Estimated by a model fitted to DFT

tetragonal manganese dioxide (100) with a cubic BaNbO3(100) overlayer / ML-estimated r2SCAN+rVV10 (remark: this method failed a lab check: work of separation) / W_sep 2.04 J/m²
film of silver(111) on ditantalum silicide (112) / ML-estimated r2SCAN+rVV10 (remark: this method has passed no lab check, and failed one on pairs that react) / W_sep 2.52 J/m²
tetragonal titanium diantimonide (110) with a tetragonal TiGa3(101) overlayer / ML-estimated r2SCAN+rVV10 / W_sep 2.21 J/m²
cubic gallium phosphide (110) with a P-AuBr(001) overlayer / ML-estimated r2SCAN+rVV10 / W_sep 0.19 J/m²
Pnma Co2Si(001) on I4/mcm Nb5Si3(110) / ML-estimated r2SCAN+rVV10 / W_sep 4.47 J/m²
P43212 ZnP2(001) on R-3m MgCN2(01-12) / ML-estimated r2SCAN+rVV10 / W_sep 0.75 J/m²
I4/mmm WSi2(001) on Pm-3m NbO(100) / ML-estimated r2SCAN+rVV10 / W_sep 3.72 J/m²
orthorhombic vanadium monoboride (010) with a tetragonal yttrium disilicide (101) overlayer / ML-estimated r2SCAN+rVV10 / W_sep 3.96 J/m²